| crystal | space group | method | interband ε2 (1 eV) |
|---|---|---|---|
| hexagonal Ce<sub>4</sub>GaC<sub>2</sub>Bi | P-6m2, hexagonal | ML-r²SCAN | 27.9 |
| trigonal Mg<sub>3</sub>RhSi<sub>2</sub> | P-3m1, trigonal | ML-r²SCAN | 19.0 |
| orthorhombic Gd<sub>4</sub>GaAlMg | Cmcm, orthorhombic | ML-r²SCAN | 31.1 |
| tetragonal MgAu<sub>3</sub> | I4/mmm, tetragonal | ML-r²SCAN | 35.8 |